(210)-oriented NbCoSb surface in #216 by ML-r²SCAN+rVV10 → work function 4.2 eV
La₂BaNi₅ in #217 by ML-DFT-r2SCAN → plasma frequency 1.8 eV
a-SiO₂/a-HfO₂ interface with Ga–Pb oxide interlayer (cation ratio 50:50) by ML-DFT-r2SCAN (remark: a learned potential made the glass; this method failed a lab check; the HfO2 is largely crystalline) → threshold shift -0.56 V
(011)-oriented Sn₃TeO₆ surface in #15 by ML-DFT-r2SCAN → surface energy 0.2 J/m²
ordered In₀.₇₅Al₀.₂₅P in #121, Sn replacing In (Sn_In) by ML-DD-RSH-CAM (remark: further charges may be stable) → transition level above valence band (+1/0) 2.0 eV
SrIr₂Pd₂Se₁₅ in #115 by ML-DFT-HSE06 → predicted band gap 0.6 eV
nickel phosphate in #64, neutral missing O atom (v_O), μ_O at the O-rich limit by ML-r²SCAN+U → formation energy 4.9 eV
(010)-oriented CsGeSbS₄ surface in #4, from the bulk band edges by ML-DFT-HSE06 → ionization energy 6.0 eV
La2Pd3ZnAl4 in P-4m2 by ML-DFT-r2SCAN → plasma frequency 4.2 eV
junction between MgSe₀.₅S₀.₅ and Al₀.₅₆₂₅Ga₀.₄₃₇₅P (substrate: MgS(001)) by ML-HSE06+SOC (remark: this method failed a lab check) → hole barrier from the first layer into the second -1.4 eV
hexagonal Hf₃Al₃C₅(0001)/cubic CaF₂(110) stack by ML-r²SCAN+rVV10 (remark: this method failed a lab check) → work of separation 1.0 J/m²
Cs₄Zr₅O₁₂ in #164, Cs_Zr + Zr_Cs antisite pair, charge: 0 by ML-DFT-r2SCAN → energy to exchange two nearby atoms 4.1 eV
single-layer WSe₂ contacted by Nb₂CS₂ by ML-r²SCAN+rVV10 with HSE06 band edges (remark: this method failed a lab check) → electron barrier 1.9 eV
orthorhombic Ag₂SO₄(001)/tetragonal SnO₂(101) junction by ML-r²SCAN+rVV10 with HSE06 band edges → valence offset (film less substrate) 1.0 eV
melt-quenched amorphous Sb₀.₇₆Ge₀.₂₄ by ML-r²SCAN+D3 (remark: a learned potential made the glass) → predicted gap without tail states 1.0 eV
bcc Li(110)/hexagonal MoSe₂(0001) stack by ML-r²SCAN+rVV10 (remark: this method failed a lab check) → work of separation 0.8 J/m²
(110)-oriented Be₄PoTe₃ surface in #31 by ML-r²SCAN+rVV10 → surface energy 0.5 J/m²
melt-quenched amorphous Al₀.₈₆Zr₀.₁₄Ox by ML-DFT-r2SCAN (remark: a learned potential made the glass) → static dielectric constant 11
In₆Ga₂MoW₄Au₆ in #160 by ML-DFT-r2SCAN → formation energy 0.0 eV per atom
AlSr electrode on a-Al₂O₃ by ML-DFT-r2SCAN (remark: a learned potential made the glass; this method failed a lab check) → effective work function 3.3 eV
cubic Laves phase ZrW₂(110)/rhombohedral KPrS₂(101̄4) by ML-r²SCAN+rVV10 with HSE06 band edges (remark: this method failed a lab check; 4f levels left out) → electron barrier 0.4 eV
Sn₃Pb electrode on a-SiO₂ by ML-DFT-r2SCAN (remark: a learned potential made the glass; this method failed a lab check) → effective work function 4.1 eV
a-SiO₂/a-HfO₂ interface with Ta–Tl oxide interlayer (cation ratio 50:50) by ML-DFT-r2SCAN (remark: a learned potential made the glass; this method failed a lab check; the HfO2 is largely crystalline) → threshold shift -0.67 V
(0001)-oriented Ge₅Te₆ surface in #148 by ML-RPBE → adsorption energy of N by RPBE 1.6 eV
BaGeO3 in C2/c, Sb on Ge's site by ML-r²SCAN with HSE06 band edges (remark: further charges may be stable) → transition level above valence band (+1/0) 3.0 eV
InCuAsO5 in Imm2 by ML-DFT-r2SCAN → electron effective mass 3 electron masses
CeBeH₅ in #25 by ML-DFT-r2SCAN → phonon-limited resistivity at 300 K 51 μΩ cm
PtP2 in Pa-3, Ge on P's site by ML-DFT-HSE06 (remark: further charges may be stable) → transition level above valence band (0/-1) 0.0 eV
CuBiO₂ in #122 by ML-DFT-r2SCAN → electronic permittivity 8
Ti₂CoIr₉ in #123 by ML-DFT-r2SCAN → predicted band gap 0.0 eV
amorphous Zr12Ga49S39 by ML-r²SCAN+rVV10 (remark: a learned potential made the glass) → formation energy -0.6 eV/atom
Ga₂Cu(SeO₃)₃ in #2 by ML-r²SCAN and HSE06 → static dielectric constant 8